# Neural-network predictions for real and hypothetical materials (not simulated directly)

ML-HSE06, on the structure from r2SCAN0 predicts that rhombohedral Sc3InO6 [R-3, No. 148] has an electronic contribution to the relative permittivity at the HSE06 level of 3.9.

ML-HSE06 + spin-orbit coupling gives the GaSb/InAs1−xSbx (x = 0.125) heterojunction on GaSb(110) (remark: this method failed a lab check) a valence band offset Ev(GaSb) − Ev(InAs0.875Sb0.125) of 0.4 eV.

ML-HSE06 predicts that orthorhombic Gd2MgZrO6 [Ibca, No. 73] has a formation energy of -3.4 eV/atom.

ML-r2SCAN gives cubic platinum diselenide (PtSe2) [Fd-3m, No. 227] (temperature: 300) a mean κ_lat at 300 K with no phonon–isotope scattering (r2SCAN phonon BTE) of 23 W/(m K).

ML-HSE06 predicts that rhombohedral GeSb2(AsO4)2(As2O7)2 [R-3, No. 148] has a predicted electronic band gap of 4.2 eV.

ML-r2SCAN gives a single Co ↔ Mn site swap in monoclinic Mn24Co5 [C2, No. 5] (charge: 0) a formation energy of a close antisite pair of -0.3 eV.

ML-HSE06 gives glassy Se0.35Ge0.23Si0.21Te0.21 (remark: a learned potential made the glass) a predicted band gap (tail states excluded) of 1.9 eV.

ML-r2SCAN gives a crystalline Ti3ScN4/SiO2 stack (remark: a learned potential made the glass) a work of separation with slabs frozen at the interface geometry of 0.9 J m-2.

an ML model of a dielectric-dependent hybrid + spin-orbit coupling predicts that the β-(InxGa1−x)2O3 (x = 0.125)/β-Al0.75In0.5Ga0.75O3 heterojunction on β-Al0.75In0.25GaO3(010) (remark: this method failed a lab check) has a valence band offset Ev(β-In0.25Ga1.75O3) − Ev(β-Al0.75In0.5Ga0.75O3) of -0.1 eV.

ML-r2SCAN predicts that orthorhombic VTcSi4 [Cmmm, No. 65] has a formation energy of -0.4 eV/atom.

ML-r2SCAN+rVV10 gives monoclinic ordered GaAs0.75P0.25 [P21/m, No. 11] a mean linear CTE at 300 K of 6 ppm/K.

ML-r2SCAN predicts that the (11-22) surface of hexagonal HfZr2O3 [P-62m, No. 189] has a workfunction of 3.2 eV.

ML-r2SCAN gives the (11-21) surface of hexagonal Zr3Mn2In3 [P-62m, No. 189] an E_ads of H2O (r2SCAN) of -1.0 eV.

ML-r2SCAN gives a-SiO2/(Pr,Ta)Ox/a-HfO2 (Pr:Ta = 50:50 in the interlayer) (remark: a learned potential made the glass; this method failed a lab check; the HfO2 is largely crystalline) a threshold-voltage change (ΔVTH) of -0.33 V.

ML-r2SCAN+rVV10 with HSE06 band edges predicts that Fm-3m NaBr(100) on I41/amd YPO4(110), fit 2 has a valence band offset Ev(NaBr) − Ev(YPO4) of 1.6 eV.

ML-r2SCAN gives the (110) surface of NiFe5 [F-43m] a surface energy of 2.4 J m-2.